Machine-learning estimates for known or invented materials (not calculations).

Sr3Ca3Mg2O8 (space group Fm-3m), Ca vacancy by ML-HSE06 (remark: further charges may be stable) => acceptor ionization energy (0/-) 0.61 eV
monoclinic ZrS3 (zirconium trisulfide) (space group P2_1/m, #11), N-on-S substitution (N(S)) by ML-r2SCAN+rVV10 with HSE06 band edges (remark: further charges may be stable) => acceptor ionization energy (0/-) 1.23 eV
Mg3HgTe4 (space group P-43m), Pd on Mg's site by ML-HSE06 (remark: further charges may be stable) => acceptor ionization energy (0/-) 1.15 eV
tetragonal CaCu2O4 (space group I4_1/a, #88), antisite Ca on the Cu sublattice (Ca(Cu)) by ML-HSE06 (remark: further charges may be stable) => acceptor ionization energy (0/-) 1.07 eV
orthorhombic CsNbB2O6 (space group Pmn2_1, #31), F-on-O substitution (F(O)) by ML-HSE06 (remark: further charges may be stable) => acceptor ionization energy (0/-) 4.46 eV
trigonal BaAs2O6 (space group P-31m, #162), N-on-O substitution (N(O)) by ML-r2SCAN with HSE06 band edges (remark: further charges may be stable) => acceptor ionization energy (0/-) 3.00 eV
rhombohedral CdInSbTe (space group R3m, #160), O-on-Sb substitution (O(Sb)) by ML-HSE06 (remark: further charges may be stable) => acceptor ionization energy (0/-) 0.79 eV
Sc2O3 (space group Ia-3), Mg on Sc's site by ML-PBE0 (remark: further charges may be stable) => acceptor ionization energy (0/-) 1.10 eV
orthorhombic SrH2 (strontium hydride) (space group Pnma, #62), H vacancy (V(H)) by ML-DD-RSH-CAM (remark: further charges may be stable) => acceptor ionization energy (0/-) 4.75 eV
orthorhombic Ce2O(PO4)2 (space group Cmce, #64), Se-on-P substitution (Se(P)) by ML-r2SCAN with HSE06 band edges (remark: further charges may be stable) => acceptor ionization energy (0/-) 2.96 eV
Sm2Ti2O5S2 (space group I4/mmm), Mg on the Sm site by ML-HSE06 (remark: further charges may be stable; 4f levels left out) => acceptor ionization energy (0/-) 0.05 eV
orthorhombic ordered Mg0.5Zn0.5O (space group Pmc2_1, #26), Li-on-Mg substitution (Li(Mg)) by ML-r2SCAN with HSE06 band edges (remark: further charges may be stable) => acceptor ionization energy (0/-) 1.23 eV
tetragonal CaSr2F6 (space group I4/mmm, #139), Li-on-Sr substitution (Li(Sr)) by ML-DD-RSH-CAM (remark: further charges may be stable) => acceptor ionization energy (0/-) 3.79 eV
monoclinic AgBiSeS (space group P2_1/c, #14), Ag vacancy (V(Ag)) by ML-r2SCAN with HSE06 band edges (remark: further charges may be stable) => acceptor ionization energy (0/-) 0.00 eV
tetragonal ordered Mg0.5Zn0.5Te (space group P-4m2, #115), antisite Zn on the Te sublattice (Zn(Te)) by ML-r2SCAN+rVV10 with HSE06 band edges (remark: further charges may be stable) => acceptor ionization energy (0/-) 1.92 eV
hexagonal AgPO3NH3 (space group P6_3, #173), antisite N on the O sublattice (N(O)) by ML-r2SCAN with HSE06 band edges (remark: further charges may be stable) => acceptor ionization energy (0/-) 1.50 eV
monoclinic CaAgSbTe3 (space group P2_1/m, #11), N-on-Te substitution (N(Te)) by ML-r2SCAN+rVV10 with HSE06 band edges (remark: further charges may be stable) => acceptor ionization energy (0/-) 0.00 eV
monoclinic KPtAsS2 (space group P2_1, #4), As vacancy (V(As)) by ML-HSE06 (remark: further charges may be stable) => acceptor ionization energy (0/-) 1.17 eV
monoclinic Fr3Na6Dy2LuSb6 (space group C2/m, #12), vanadium-on-Dy substitution by ML-r2SCAN with HSE06 band edges (remark: further charges may be stable; 4f levels left out) => acceptor ionization energy (0/-) 0.89 eV
KZnP (space group P4/nmm), Fe on Zn's site by ML-r2SCAN with HSE06 band edges (remark: further charges may be stable) => acceptor ionization energy (0/-) 1.39 eV
orthorhombic Mg3OS2 (space group Fdd2, #43), antisite O on the Mg sublattice (O(Mg)) by ML-r2SCAN+rVV10 with HSE06 band edges (remark: further charges may be stable) => acceptor ionization energy (0/-) 2.31 eV
tetragonal Na4Nb3Sb15O32 (space group I4mm, #107), N-on-O substitution (N(O)) by ML-r2SCAN with HSE06 band edges (remark: further charges may be stable) => acceptor ionization energy (0/-) 0.56 eV
orthorhombic ordered Ga0.25Al0.75N (space group Pmn2_1, #31), Mg-on-Ga substitution (Mg(Ga)) by ML-r2SCAN with HSE06 band edges (remark: further charges may be stable) => acceptor ionization energy (0/-) 0.92 eV
tetragonal Y12Te3PtSe16 (space group P4_2/m, #84), N-on-Se substitution (N(Se)) by ML-r2SCAN with HSE06 band edges (remark: further charges may be stable) => acceptor ionization energy (0/-) 0.25 eV